Neural-network predictions for materials that may not exist.

[ML-r2SCAN] film of Nb₃Re on SiO₂ (remark: a learned potential made the glass): rigid work of separation = 2.25 J/m^2
[ML-r2SCAN] film of crystalline MoOsN₂ on Al₂O₃, with 2 O/nm² at the interface (remark: a learned potential made the glass): rigid work of separation = 2.39 J/m^2
[ML-r2SCAN] film of crystalline Al₃Ag on HfO₂ (remark: a learned potential made the glass): rigid work of separation = 2.02 J/m^2
[ML-r2SCAN] InNb on amorphous HfSiO4 (remark: a learned potential made the glass): rigid work of separation = 0.31 J/m^2
[ML-r2SCAN] Pd3W on amorphous HfO2 with 4.5 O/nm² between them (remark: a learned potential made the glass): rigid work of separation = 2.54 J/m^2
[ML-r2SCAN] film of crystalline TaMoN₂ on HfSiO₄ (remark: a learned potential made the glass): rigid work of separation = 0.90 J/m^2
[ML-r2SCAN] film of IrV on HfSiO₄ (remark: a learned potential made the glass): rigid work of separation = 1.88 J/m^2
[ML-r2SCAN] WMg on amorphous Al2O3 (remark: a learned potential made the glass): rigid work of separation = 1.74 J/m^2
[ML-r2SCAN] crystalline Ti3HfN4 on amorphous HfO2 (remark: a learned potential made the glass): rigid work of separation = 2.01 J/m^2
[ML-r2SCAN] film of Nb₃Tc on HfO₂ (remark: a learned potential made the glass): rigid work of separation = 3.03 J/m^2
[ML-r2SCAN] film of Zn₃Mn on HfSiO₄, with 2 O/nm² at the interface (remark: a learned potential made the glass): rigid work of separation = 1.05 J/m^2
[ML-r2SCAN] ZnSi on amorphous ZrO2 with 2 O/nm² between them (remark: a learned potential made the glass): rigid work of separation = 2.42 J/m^2
[ML-r2SCAN] CrPt on amorphous Al2O3 with 2 O/nm² between them (remark: a learned potential made the glass): rigid work of separation = 2.11 J/m^2
[ML-r2SCAN] film of PdAg on Al₂O₃ (remark: a learned potential made the glass): rigid work of separation = 0.70 J/m^2
[ML-r2SCAN] film of CaGa on SiO₂ (remark: a learned potential made the glass): rigid work of separation = 2.18 J/m^2
[ML-r2SCAN] Os3Al on amorphous Al2O3 (remark: a learned potential made the glass): rigid work of separation = 2.07 J/m^2